Neural-network predictions for materials that may not exist

[ML-r2SCAN] Sr2Mg3NbSi2AgO12 [P4bm]: κ_L (avg., isotopically pure, 300 K, r2SCAN-BTE) = 1.4 W/m·K
[ML-r2SCAN+rVV10] Hf6V3Si8S40 [#64], calculated at 300 K: lattice contribution to thermal conductivity in the isotopically pure limit = 3.0 W/m·K
[ML-r2SCAN] phosphenic fluoride [#15], calculated at 300 K: lattice contribution to thermal conductivity in the isotopically pure limit = 4 W/m·K
[ML-r2SCAN+D4] AlGa3P2O11 [#36], temperature: 300: κ_L (avg., isotopically pure, 300 K, r2SCAN-BTE) = 3 W/m·K
[ML-r2SCAN] CeZr2N4 [#12], temperature: 300: κ_L (avg., isotopically pure, 300 K, r2SCAN-BTE) = 9 W/m·K
[ML-r2SCAN+U] CrNbO5 [P21/c], at 300 K: lattice contribution to thermal conductivity in the isotopically pure limit = 4 W/m·K
[ML-r2SCAN] Ca3NiTiO6 [#167], temperature: 300: κ_L (avg., isotopically pure, 300 K, r2SCAN-BTE) = 3.1 W/m·K
[ML-r2SCAN] hafnium titanate [#65]: κ_L (avg., isotopically pure, 300 K, r2SCAN-BTE) = 8 W/m·K
[ML-r2SCAN] AuGa3O6 [P-1], at 300 K: lattice contribution to thermal conductivity in the isotopically pure limit = 11 W/m·K
[ML-r2SCAN] LiCaAs [#216], calculated at 300 K: lattice contribution to thermal conductivity in the isotopically pure limit = 8 W/m·K
[ML-r2SCAN] PbLaCuS3 [Pnma], at 300 K: lattice contribution to thermal conductivity in the isotopically pure limit = 0.8 W/m·K
[ML-r2SCAN] ZnVIrO6 [#163], calculated at 300 K: lattice contribution to thermal conductivity in the isotopically pure limit = 3 W/m·K
[ML-r2SCAN] BiGeF7 [#4], calculated at 300 K: lattice contribution to thermal conductivity in the isotopically pure limit = 1.2 W/m·K
[ML-r2SCAN] YHF2 [Fm-3m], at 300 K: lattice contribution to thermal conductivity in the isotopically pure limit = 11 W/m·K
[ML-r2SCAN] Sr3ErGaSi3O12 [#10], calculated at 300 K: lattice contribution to thermal conductivity in the isotopically pure limit = 2.3 W/m·K
[ML-r2SCAN] Na2NiSe2 [#72], calculated at 300 K: lattice contribution to thermal conductivity in the isotopically pure limit = 1.6 W/m·K
[ML-r2SCAN+rVV10] zinc indium sulfide [#82], calculated at 300 K: lattice contribution to thermal conductivity in the isotopically pure limit = 8 W/m·K
[ML-r2SCAN] BTe2Pb4AuO15 [#13]: κ_L (avg., isotopically pure, 300 K, r2SCAN-BTE) = 1.1 W/m·K
[ML-r2SCAN+U] La3Fe6Co12Pt9O44 [#161], calculated at 300 K: lattice contribution to thermal conductivity in the isotopically pure limit = 10 W/m·K
[ML-r2SCAN] Mg2HfZrO6 [Pm-3m], at 300 K: lattice contribution to thermal conductivity in the isotopically pure limit = 5 W/m·K
[ML-r2SCAN+rVV10] K2Ag2HfS4 [#60]: κ_L (avg., isotopically pure, 300 K, r2SCAN-BTE) = 0.5 W/m·K
[ML-r2SCAN+rVV10] NaBr3 [Pnma], temperature: 300: κ_L (avg., isotopically pure, 300 K, r2SCAN-BTE) = 0.5 W/m·K
[ML-r2SCAN+rVV10] BeZnSe4 [#22], temperature: 300: κ_L (avg., isotopically pure, 300 K, r2SCAN-BTE) = 4 W/m·K
[ML-r2SCAN+D3] Si2Ge7Se3S15 [#38], temperature: 300: κ_L (avg., isotopically pure, 300 K, r2SCAN-BTE) = 2.4 W/m·K